## amorphous Ge41Si12Se47
ML-r2SCAN+D3 results
remark: a learned potential made the glass
energy of formation: -0.2 eV per atom

## YS on InGaAs2(001)
ML-r²SCAN results
interfacial energy: 0.1 J/m2